A machine-learned model estimated all of the following values to approximate the stated functional; they are not calculations or measurements. Some random noise has been added.

This section concerns W(110) deposited over 13.1 C atoms per square nanometre on Si-ended CoSi(111) (FeSi structure) (remark: not checked against measurements), whose work of adhesion (energy per area to part the interface into relaxed surfaces, leaving the impurity where the energy is lower) in estimated r2SCAN is about 2.24 J/m2.
Going by estimated HSE06, the incremental binding energy (separate cluster and interstitial minus the combined complex, all neutral) for interstitial O attached to a vacancy whose nearest neighbours include three Zn in silicon should be 2.4 eV.
Within the estimated HSE06 approximation, the binding energy (cost of moving the two defects far apart, all species neutral) for an extra Cr atom between lattice sites and interstitial Na in adjacent positions in the SiGe lattice takes the value 0.7 eV.
The predicted segregation energy per dopant atom for a single Sb atom replacing Ge at the HfN/Ge(110) interface (remark: an idealized interface), using estimated r2SCAN, is about -1.41 eV.
For the segregation energy (minimum dopant energy over interface sites minus its energy within the semiconductor) of As on the Ge sublattice at the plane of contact between CoSi2 (fluorite type) and Ge(110) (remark: an idealized interface), estimated r2SCAN yields -1.1 eV.
Density functional theory with estimated HSE06 puts the association energy (energy released on pairing, with all species neutral) for one Bi atom in place of a host O atom adjacent to Pd on the Ti sublattice in rutile TiO2 at 3.57 eV.
